Rough figures, taken from calculations and perturbed at random

At the approximate HSE06 level, a defect pair of an oxygen-on-carbon substitution and a boron-on-silicon substitution in 4H-SiC shows a binding energy (positive if they attract) (Fermi level at the conduction band's bottom) of 0.72 eV. At the approximate HSE06 level, a defect pair of a germanium-on-aluminum substitution and a carbon-on-aluminum substitution in sapphire (Al2O3) shows a binding energy (positive if they attract) (C_Al(0) + Ge_Al(+1) → C_Al–Ge_Al(+1)) of 1.02 eV.